# Approximate values from a learned model for known or invented materials (not first-principles results)

La2CaSe4 (211) surface (I-42d) by ML-r2SCAN+rVV10 → surface energy 0.8 J/m²
La2PF3 (101) surface (P-4m2) by ML-DFT-r2SCAN → surface energy 0.7 J/m²
Bi2Se2O (101) surface (Pnma) by ML-r2SCAN+rVV10 → surface energy 0.4 J/m²
FeAu3Pd6 (100) surface (P2_1/m) by ML-DFT-r2SCAN → surface energy 1.4 J/m²
TiZn2Ga3 (C2/c), (110) surface by ML-DFT-PBEsol → surface energy 1.2 J/m²
Zn6TiLi2 (10-10) surface (P6/mmm) by ML-DFT-r2SCAN → surface energy 1.2 J/m²
Tm2Au2In (P42/mnm), (103) surface by ML-DFT-r2SCAN → surface energy 1.2 J/m²
Sc3Sb2Te (103) surface (I4/mmm) by ML-DFT-r2SCAN → surface energy 0.6 J/m²
LaKTeSe (311) surface (F-43m) by ML-DFT-r2SCAN → surface energy 0.5 J/m²
C6H6Li2O6 (001) surface (C2/m) by ML-r2SCAN+rVV10 → surface energy 0.2 J/m²
TlPd6Mg (111) surface (Fm-3m) by ML-DFT-r2SCAN → surface energy 1.2 J/m²
In3Ti5 (0001) surface (P6_3/mcm) by ML-DFT-r2SCAN → surface energy 1.5 J/m²
RhY13In2O24 (110) surface (P1) by ML-DFT-r2SCAN → surface energy 1.2 J/m²
Mg2As (10-10) surface (P-31m) by ML-DFT-r2SCAN → surface energy 0.6 J/m²
Al6K2P7Sb4 (111) surface (F-43m) by ML-r2SCAN+rVV10 → surface energy 0.6 J/m²
PdIn3N (211) surface (Pm-3m) by ML-DFT-r2SCAN → surface energy 0.7 J/m²
Ba3OSeS (100) surface (P2_1/m) by ML-r2SCAN+rVV10 → surface energy 0.5 J/m²
Ga3Pa (211) surface (Pm-3m) by ML-DFT-r2SCAN → surface energy 1.3 J/m²
La2Cu2Ga (Immm), (010) surface by ML-r2SCAN+rVV10 → surface energy 1.2 J/m²
TaVIr2Ge2 (Pm), (10-1) surface by ML-DFT-r2SCAN → surface energy 2.5 J/m²
CdGeAsP (010) surface (Cc) by ML-r2SCAN+rVV10 → surface energy 0.8 J/m²
LiDy5Se8 (I-4), (100) surface by ML-r2SCAN+rVV10 → surface energy 0.8 J/m²
In2HgSe3S (R-3c), (11-20) surface by ML-r2SCAN+rVV10 → surface energy 0.4 J/m²
calcium molybdate (CaMoO4) (I4_1/a), (114) facet by ML-DFT-r2SCAN → surface energy 0.6 J/m²